Surrogate-model predictions

O<sub>i</sub>-Cu<sub>i</sub> in beta-SiC was studied in surrogate DFT-HSE06, where its pair binding energy (neutral pair from neutral constituents, isolated defects minus complex) equals 0.63 eV.
Cu<sub>i</sub>-Mg<sub>Hf</sub> in ferroelectric orthorhombic HfO<sub>2</sub> was studied in ML-predicted DFT-HSE06, where its pair binding energy (Mg<sub>Hf</sub><sup>0</sup> + Cu<sub>i</sub><sup>2+</sup> ⇌ (Mg<sub>Hf</sub>–Cu<sub>i</sub>)<sup>2+</sup>, isolated defects minus complex) equals 0.9 eV.